crystal	symmetry	theory	r2SCAN gap with the coupling [eV]
Sr2Mg3BeSbAsP2	P-3	ML-r2SCAN + spin-orbit coupling	1.06